Surrogate-model predictions

ML-predicted HSE gives a P–Cl defect pair (P_Ga–Cl_N) in GaN (remark: shallow levels aren't counted) a transition level above valence band (+2/0) of 3.02 eV.
ML-estimated HSE gives Li on Al's site next to Mo on Al's site in wurtzite AlN (P63mc) (remark: shallow levels aren't counted) a transition level above valence band (0/-1) of 2.92 eV.
ML-predicted HSE predicts that a K–Cl defect pair (K_i–Cl_S) in 2H-MoS2 (P63/mmc, No. 194) (remark: shallow levels aren't counted) has a transition level above valence band (+1/0) of 1.33 eV.
ML-predicted r²SCAN predicts that vanadium migration by the interstitial mechanism in InP (F-43m) (zinc-blende, charge 0) has a migration barrier of 1.06 eV.
ML-estimated HSE predicts that a Sc–Al defect pair (Sc_Si–Al_Si) in alpha-quartz SiO2 has a binding energy (positive if they attract) (Al_Si(-1) + Sc_Si(-1) → Al_Si–Sc_Si(-2)) of -1.26 eV.
ML-predicted HSE predicts that a Ta–Nb defect pair (Ta_Zn–Nb_In) in InGaZnO4 (P2/m, No. 10) (ordered mixed crystal) (remark: shallow levels aren't counted) has a transition level above valence band (+5/+4) of 2.01 eV.
ML-estimated HSE predicts that a Cr–Sc defect pair (Cr_i–Sc_Si) in Si (remark: shallow levels aren't counted) has a transition level above valence band (+1/0) of 0.4 eV.
ML-predicted HSE gives a P–Nb defect pair (P_O–Nb_Mg) in MgO (remark: shallow levels aren't counted) a transition level above valence band (0/-1) of 5.89 eV.